Properties predicted by machine learning:

crystal  symmetry  functional  electron effective mass including polaronic renormalisation [m₀]
monoclinic IrGaS<sub>3</sub>  C2/m  ML-r²SCAN+rVV10 and r²SCAN  0.72